{"compound": "W(110) on TaC(110) (rock salt structure)", "method": "ML-r²SCAN+rVV10", "remark": "this method failed a lab check", "work of separation W_sep [J m-2]": 5.40}
{"compound": "Pt3Sn (111) on calcite-type MgCO3 (10−14)", "method": "ML-r²SCAN+rVV10", "remark": "this method failed a lab check", "work of separation W_sep [J m-2]": 0.50}
{"compound": "Cd (0001) on V-terminated A15-type V3Si (001)", "method": "ML-r²SCAN+rVV10", "remark": "this method failed a lab check", "work of separation W_sep [J m-2]": 2.27}
{"compound": "Pd (001) on ζ-Fe2N-type V2C (111)", "method": "ML-r²SCAN+rVV10", "remark": "this method failed a lab check", "work of separation W_sep [J m-2]": 4.25}